Rough figures, taken from calculations and perturbed at random.

Entry for a MoSeS/WSeTe van der Waals heterostructure (remark: this method failed a lab check: barrier for holes): approximate r²SCAN+rVV10 with HSE06 band edges valence band discontinuity ΔE_v (positive if higher in WSeTe) = 1.26 eV.
We consider AlN on GaN(0001) with F incorporated interstitially at the interface (sheet concentration of 2.85×10¹⁴ atoms/cm²), for which the approximate HSE06 hybrid DFT interfacial segregation energy relative to bulk AlN is about 0.27 eV.
The approximate HSE06 hybrid DFT value of the partitioning energy (bulk Si minus bulk Si₀.₇₅Ge₀.₂₅) for the Si/Si₀.₇₅Ge₀.₂₅(001) heterostructure with Bi replacing an interfacial Ge or Si atom (sheet concentration of 1.66×10¹⁴ atoms/cm²) (remark: the alloy is an ordered stand-in) is about 0.09 eV.
Entry for a Ca substitutional on Zr next to a Nb substitutional on Zr in monoclinic zirconia (P2₁/c, monoclinic) (remark: the host may rearrange around Ca_Zr(0)): approximate HSE06 hybrid DFT E_b (neutral pair from neutral constituents, positive means attraction) = 2.8 eV.
This section concerns the PbTiO₃/KₓNa₁₋ₓNbO₃ (x = 0.5) interface, pseudomorphic on KNbO₃(001) (remark: this method failed a lab check: barrier for electrons), whose conduction band discontinuity ΔE_c (positive if higher in K₀.₅Na₀.₅NbO₃) in approximate dielectric-dependent hybrid + SOC is about -0.5 eV.
For the W_ad (unrelaxed) of monolayer WS2 on Mg(0001), approximate r²SCAN+rVV10 yields 0.56 J m⁻².
Note that the approximate r2SCAN meta-GGA segregation energy at the most favorable site for Ba dissolved in Ir at 750 K is -3.6 eV.
Entry for Au in Al at 750 K: approximate r2SCAN meta-GGA segregation energy at the most favorable site = about -0.51 eV.
For the trap level E_t − E_v (3+/+) of an Al substitutional on Zn next to a Sn substitutional on Zn in B4 zinc oxide, approximate r2SCAN meta-GGA yields 0.3 eV.
